ML estimates for possibly hypothetical materials

Calculations on NaIn₄GeSb₃ in C2/m with ML-r²SCAN yield a ħω_p (max) of 1.1 eV. With ML-r²SCAN, we obtain for NaLaSiO4 in Pnma an estimated direct band gap of 5.0 eV.